Estimates, from a fitted model

For each compound: ML-estimated fundamental gap [eV]; ML-estimated bulk modulus [GPa]; ML-estimated ε_∞; ML-estimated room-temperature thermal conductivity [W/m·K]; ML-estimated volume per atom [Å³/atom]
Be0.07Zn0.93Se, 2.82, 67, 6.0, 6.4, 22.2
BiI0.42Br0.58, 0.16, 19, 9.3, 0.61, 35.8
La2Hg3B6O15, 3.85, 100, 3.38, 2.0, 12.24
Na0.6K0.4Cs2PS4, 3.51, 18, 3.45, 0.50, 30.8
Ga2FeS3.87Se0.13, 1.79, 45, 6.2, 3.3, 20.3
ZnLaSbTe4, 0.62, 35, 14.5, 0.59, 31.8
gallium(II) oxide (GaO), 3.39, 100, 3.95, 20, 14.67
La3AlSn0.46Si0.04S7, 2.62, 58, 5.9, 1.0, 23.8
rhodium bromide (RhBr3), 1.50, 24, 6.1, 2.0, 25.5
Zn2Te0.97S0.03MoO7, 4.10, 45, 3.63, 1.4, 14.12
Bi2Se4Te, 0.53, 30, 17.0, 0.64, 28.9
dysprosium(III) hydride (DyH3), 2.55, 90, 7.0, 6.5, 9.58
K4HgP1.92Ga0.08, 1.42, 19, 4.92, 1.3, 35.7
Ni3Sr0.1Ba1.9S2, 1.11, 58, 7.6, 1.1, 21.1
SrCoSe2O6, 3.39, 48, 3.29, 1.7, 14.75
Mg0.56Cd0.44Te, 2.49, 39, 5.8, 2.2, 33.2